Predictions of a model fitted to DFT for materials that may not exist (not simulated directly).

We ran ML-DFT (PBEsol) on a neutral Si vacancy in Zr6PtSi2 in P-62m (Si-rich) and found that its E$_{form}$ is 3.73 eV.
We ran ML-r²SCAN+rVV10 on a neutral C vacancy in C$_{14}$H$_{8}$Cd$_{2}$N$_{6}$O in C2/c (C-rich growth conditions) and found that its E$_{form}$ is 0.28 eV.
We ran ML-r²SCAN+U on a neutral O vacancy in vanadium(III) borate in R$\bar{3}$c (O-rich growth conditions) and found that its E$_{form}$ is 6.50 eV.
When a neutral N vacancy in Ti4Ga3N in Pm-3m (N-rich) is calculated with ML-r2SCAN meta-GGA, the E$_{form}$ is 3.83 eV.
We ran ML-r2SCAN meta-GGA on a neutral Ca vacancy in Ga$_{9}$Ru$_{5}$Ca$_{2}$ in I4/mmm (Ca-rich growth conditions) and found that its E$_{form}$ is 2.52 eV.
When a neutral P vacancy in SnBaP in P4/nmm (P-rich growth conditions) is calculated with ML-r2SCAN meta-GGA, the E$_{form}$ is 1.03 eV.
When a neutral S vacancy in VPtSbS$_{6}$ in P4mm (S-rich growth conditions) is calculated with ML-r2SCAN meta-GGA, the E$_{form}$ is 1.06 eV.
When a neutral Sn vacancy in HfZrSnPd in F-43m (Sn-rich) is calculated with ML-r2SCAN meta-GGA, the E$_{form}$ is 2.62 eV.